Neural-network predictions.

Compound  Space group  System  Method  Remark  Result
AcHg4As6P7  No. 1  -  ML-r²SCAN  -  bulk modulus 34.8 GPa
a-Ge–As–Se (14 at.% Ge, 30 at.% As and 56 at.% Se)  -  -  ML-HSE06  a learned potential made the glass  estimated bandgap energy with band tails omitted 2.21 eV
single-layer MoSi2N4 on a NbS2 electrode  -  -  ML-r2SCAN+rVV10  -  energy per unit area to separate the interface into unrelaxed slabs 0.32 J/m²
CuB2O4  I-42d  (111) surface  an ML model of the study of adsorption in HSE06 (starting from r2SCAN's structures)  -  E_ads of OH (HSE06) 1.32 eV
amorphous Hf97B3 oxide  -  -  ML-r2SCAN with HSE06's shift  a learned potential made the glass; this method failed a lab check  estimated Tauc band gap 5.46 eV
ClVO3 bilayer  -  -  ML-r2SCAN+rVV10  this method failed a lab check  separation work 0.284 J/m²
interface of β-(AlxGa1−x)2O3 (x = 0.375) with β-(AlxSc1−x)2O3 (x = 0.125), (001) orientation, at the in-plane lattice constant of β-In0.5Ga1.5O3  -  -  an ML model of a dielectric-dependent hybrid + spin-orbit coupling  this method failed a lab check  conduction band step from β-Al0.75Ga1.25O3 to β-Al0.25Sc1.75O3 0.76 eV
CuAl2/Si (111), with segregated Ca  -  -  ML-r2SCAN with HSE06 band edges  this method failed a lab check  barrier height Φ_Bn 0.47 eV
Mg (0001)/B-terminated aluminium diboride-type ZrB2 (0001)  -  -  ML-r2SCAN+rVV10  this method failed a lab check  work of interfacial separation per unit area 3.85 J/m²
CuZr3N4  No. 221  -  ML-r2SCAN, from the Fermi surface  -  ⟨ω_p⟩ 5.07 eV
Cd4Hf4O11  Pm  -  ML-r²SCAN  -  static dielectric constant ε_0 38.6
SnGeC2O8  No. 4  -  ML-HSE06  -  electronic contribution to the dielectric constant 2.84
Li4As2O7  P21/c  -  ML-r²SCAN  -  bulk modulus 52 GPa
amorphous Sn57In32P6S5 oxide  -  -  ML-r²SCAN  a learned potential made the glass  static dielectric constant ε_0 14.0
Ba5La2Bi6Sb2Pd10  No. 38  -  ML-r2SCAN, quasi-harmonic to first order  -  average linear CTE at 300 K (r2SCAN) 14.6 ppm/K
BiGaO3/BaZr0.5Sn0.5O3 on LaIn0.5Lu0.5O3(001)  -  -  an ML model of a dielectric-dependent hybrid + spin-orbit coupling  this method failed a lab check  conduction band step from BiGaO3 to BaZr0.5Sn0.5O3 2.61 eV
a-ZnWTaMgOx (Zn:W:Ta:Mg = 50:22:19:9)  -  -  ML-r2SCAN+rVV10  a learned potential made the glass  material density 6.33 g/cm³
La3Ca4Al2  C2/m  -  ML-r²SCAN  -  E_f -0.13 eV/atom
Y2PtAl8  No. 123  -  ML-r²SCAN  -  plasma frequency 4.84 eV
Cs4Ti2SbRhO10  No. 4  -  ML-HSE06  -  estimated VBM–CBM gap 3.57 eV
P-3m1 NiTe2(0001) on R-3m CdCN2(01-12)  -  -  ML-r2SCAN+rVV10 with HSE06 band edges  this method failed a lab check  barrier height Φ_Bn 2.79 eV
tetragonal Hf3Si2 (100)/orthorhombic CoGe2 (201) stack  -  -  ML-r2SCAN+rVV10  this method failed a lab check  interface separation energy 3.52 J/m²
Cs2FeSbF7  No. 5  -  ML-r2SCAN+U  -  hole eff. mass 45 mₑ
Al(111) on NaF(110) (rock salt structure)  -  -  ML-r2SCAN+rVV10 with HSE06 band edges  -  barrier height Φ_Bn 1.86 eV
Sc2Ir  I4/mcm  (100) surface  ML-r²SCAN  -  surface energy σ 1.37 J/m²
interface of Hg0.6875Cd0.0625Mg0.25S0.6875Te0.3125 with In0.6875Al0.125Ga0.1875As, (001) orientation, at the in-plane lattice constant of ZnTe  -  -  ML-HSE06 + spin-orbit coupling  this method failed a lab check  conduction band step from Hg0.6875Cd0.0625Mg0.25S0.6875Te0.3125 to In0.6875Al0.125Ga0.1875As 0.19 eV
PtP2  Pa-3  Ga on P's site  ML-r2SCAN with HSE06 band edges  further charges may be stable  trap level E_t − E_v (+/0) 0.14 eV
Li2Co(CO3)2  No. 43  oxygen vacancy  ML-r2SCAN with HSE06 band edges  further charges may be stable  trap level E_t − E_v (+/0) 1.97 eV
Sr3(SO4)F4  Pmma  -  ML-HSE06  -  E_f -3.16 eV/atom
P42/mnm Bi2MgO6(110) on R-3m NaTmS2(0001)  -  -  ML-r2SCAN+rVV10 with HSE06 band edges  4f levels left out  valence band step from NaTmS2 to Bi2MgO6 -1.42 eV
La3Ga2Ge4  No. 12  -  ML-r²SCAN  -  E_f -0.77 eV/atom
Ce2Pt7Al12  No. 41  -  ML-r²SCAN  -  estimated VBM–CBM gap 0.00 eV